# A fitted model's guesses for real and hypothetical materials (not calculations)

Ca4PNSe (space group P1)
functional: an ML model of an optimally tuned hybrid with spin-orbit coupling
predicted Eg: 2.5 eV

a-Si-La-Ca-O-N (cation ratio Si:La:Ca = 60:25:15, N/(N+O) = 0.2)
functional: ML-r2SCAN with HSE06's shift
remark: a learned potential made the glass; this method failed a lab check
predicted Tauc-plot optical bandgap: 5.1 eV

amorphous silicon-carbon-nitrogen (73 at.% Si, 4 at.% C and 23 at.% N, 1.960 g/cm3)
functional: ML-r2SCAN+rVV10
remark: a learned potential made the glass
Young modulus: 90 GPa

AuSc2B3 (space group P-3m1)
functional: ML-r2SCAN
predicted Eg: 0.0 eV

C5H12MgCl3O (space group P-1)
functional: ML-r2SCAN+rVV10
modulus of rigidity: 6 GPa

ordered MgTa0.0625Nb1.9375O6 (space group P1), neutral oxygen monovacancy (VO), μ_O at the O-rich limit
functional: ML-HSE06
formation energy: 4.4 eV

GaTeCl (space group Pnma)
functional: ML-r2SCAN
optical dielectric constant calculated with r2SCAN: 5.3

PbF4(001) grown on AgAlSe2(110)
functional: ML-r2SCAN+rVV10 with HSE06 band edges
barrier height for holes going from the film to the substrate: -3.3 eV

SrBi2Ta2O9(100) covered by hexagonal MoS2(0001)
functional: ML-r2SCAN+rVV10
remark: this method failed a lab check
work per unit area to separate the interface into two free surfaces: 0.3 J/m2

SrSnO3(010) grown on hexagonal MoTe2(0001)
functional: ML-r2SCAN+rVV10 with HSE06 band edges
barrier height for holes going from the film to the substrate: -1.5 eV

AlGaAs2(110)–TiGa3 interface
functional: ML-r2SCAN
interface energy E_int: 1.1 J/m2

Li14P2O3N6 (space group P-3)
functional: ML-r2SCAN
optical permittivity ε_opt: 3.4

Be2Ra3O5 (space group P21/c)
functional: ML-r2SCAN
hole effective mass: 5 m₀

Zn12PbSi5O24 (space group P1)
functional: ML-HSE06
predicted Eg: 3.4 eV

InMg2AgTe4 (space group I-42m), zinc dopant on an indium site (ZnIn), defect formation energy minimized over growth conditions
functional: ML-r2SCAN+rVV10 with HSE06 band edges
remark: further charges may be stable
midgap formation energy: 0.3 eV

ScGdNaKS4 (space group P2/m), migration of the scandium interstitial, ion charge: 1, path: the easiest
functional: ML-r2SCAN on a learned potential's paths
activation barrier for hopping: 1.5 eV